Approximate values from a learned model for known or invented materials (not simulated directly).

With ML-DD-RSH-CAM, we obtain for a fluorine vacancy defect in NaAsF₆ (No. 148) (remark: further charges may be stable) a transition level above valence band (0/-1) of 9.34 eV.
With ML-r2SCAN with HSE06 band edges, we obtain for potassium substituting for barium in BaSr₄Au₂O₈ (No. 139) (remark: further charges may be stable) a transition level above valence band (0/-1) of 0.50 eV.
With ML-r2SCAN+rVV10, we obtain for bilayer CaSeO3 (remark: this method failed a lab check) a work of separation of 0.311 J/m².
With ML-DD-RSH-CAM, we obtain for magnesium substituting for gallium in GaAlF₆ (No. 148) (remark: further charges may be stable) a transition level above valence band (0/-1) of 4.39 eV.
With ML-r2SCAN, we obtain for a K₂AsB(130) slab (No. 63) an ionization energy of 2.37 eV.
Calculations on a neutral tantalum vacancy defect in Ta₅Si₃ (No. 5) (at the Ta-rich extreme) with ML-r2SCAN yield a formation energy of 2.38 eV.
With ML-r2SCAN, we obtain for a neutral gold vacancy defect in K₃Au₃Sb₂ (No. 166) (at the Au-rich extreme) a formation energy of 1.10 eV.
With ML-r2SCAN+rVV10, we obtain for AgScSe₂(10-10) with a Rh(111) overlayer (remark: this method failed a lab check) a work of separation of 2.15 J/m².